Estimates for ideal, clean interfaces

formula  theory  remark  ideal work of separation [J/m2]
P63/mmc Ta2GaC(0001) on I4/mmm TiAl3(001)  ML-estimated r2SCAN+rVV10  -  4.74
Sb(0001) [R3̄m] on Ga(100) [Cmce]  ML-estimated r2SCAN+rVV10  -  0.66
TiGa₃(101) [I4/mmm] on W₅Si₃(100) [I4/mcm]  ML-estimated r2SCAN+rVV10  -  2.89
P63/mmc Co(0001) on R-3m BaTiF6(01-12)  ML-estimated r2SCAN+rVV10  this method failed a lab check: work of separation  0.42
P63/mmc Mo2GaC(0001) on P63/mmc NiSb(10-10)  ML-estimated r2SCAN+rVV10  -  2.97
Pt₂Si(100) [I4/mmm] on FeB(110) [Pnma]  ML-estimated r2SCAN+rVV10  -  3.43
W(110) on TiSi(210) (FeB structure)  ML-estimated r2SCAN+rVV10  this method has passed no lab check, and failed one on pairs that react  4.19
Ti₂O(0001) [P3̄m1] on Mg₄Nb₂O₉(0001) [P3̄c1]  ML-estimated r2SCAN+rVV10  this method failed a lab check: work of separation  3.08
Fe₂B(211) [I4/mcm] on TiSi(110) [Pnma]  ML-estimated r2SCAN+rVV10  -  3.38
TiAl(101) [P4/mmm] on Cu₃Al(001) [Pmmn]  ML-estimated r2SCAN+rVV10  -  3.36
Fm-3m PaN(100) on Pm-3m PrHg(110)  ML-estimated r2SCAN+rVV10  -  1.6
Co(0001) [P6₃/mmc] on RbSmS₂(101̄4) [R3̄m]  ML-estimated r2SCAN+rVV10  this method failed a lab check: work of separation  1.41
Sn(110) [I4₁/amd] on Cs₂O(101̄4) [R3̄m]  ML-estimated r2SCAN+rVV10  this method failed a lab check: work of separation  0.83
R-3c Zr3O(10-11) on Fd-3m LaPt2(100)  ML-estimated r2SCAN+rVV10  -  3.72
LaCuO₃(101̄4) [R3̄c] on Ta(110) [Im3̄m]  ML-estimated r2SCAN+rVV10  -  5.89
HfB₁₂(100) [Fm3̄m] on Ba₃SnO(110) [Pm3̄m]  ML-estimated r2SCAN+rVV10  -  1.34
HfTe₂(0001) [P3̄m1] on Hf₂Si(001) [I4/mcm]  ML-estimated r2SCAN+rVV10  -  1.8
P-3m1 PtSe2(0001) on Cmcm ZrSi(001)  ML-estimated r2SCAN+rVV10  -  1.26
Pm-3m Ca3SnO(110) on R-3m CuAlO2(01-12)  ML-estimated r2SCAN+rVV10  -  0.82
Pnma IrGe(001) on P-3m1 Ge2As2Te5(0001)  ML-estimated r2SCAN+rVV10  this method failed a lab check: work of separation  0.93
CaB₂O₄(001) [Pbcn] on CaMg₂Bi₂(0001) [P3̄m1]  ML-estimated r2SCAN+rVV10  -  0.57
Cu₃TaTe₄(100) [P4̄3m] on ScNiSb(100) [F4̄3m]  ML-estimated r2SCAN+rVV10  -  1.58
LiBr(100) [Fm3̄m] on CaCl₂(110) [Pnnm]  ML-estimated r2SCAN+rVV10  -  0.36
AlAs(110) [F4̄3m] on RuGa₂(001) [Fddd]  ML-estimated r2SCAN+rVV10  -  1.62
Pnma Ca2Sn(001) on R-3m NaLuS2(10-14)  ML-estimated r2SCAN+rVV10  -  0.85
Pt(111) [Fm3̄m] on Pb(110) [Fm3̄m]  ML-estimated r2SCAN+rVV10  -  2.67
RbAu(110) [Pm3̄m] on CaSnO₃(011̄2) [R3̄]  ML-estimated r2SCAN+rVV10  -  0.74
TaNi₂(001) [I4/mmm] on Pa(110) [I4/mmm]  ML-estimated r2SCAN+rVV10  -  4.32
W(110) on ThO2(110) (fluorite structure)  ML-estimated r2SCAN+rVV10  this method failed a lab check: a work of adhesion's change between two substrates  1.51
Tl(0001)–YAlO₃(100) interface  ML-estimated r2SCAN+rVV10  this method failed a lab check: a work of adhesion's change between two substrates  0.62
SrPd₂(100) [Fd3̄m] on VB(010) [Cmcm]  ML-estimated r2SCAN+rVV10  -  3.13
Mg(0001) [P6₃/mmc] on CuSbS₂(001) [Pnma]  ML-estimated r2SCAN+rVV10  this method failed a lab check: work of separation  1.12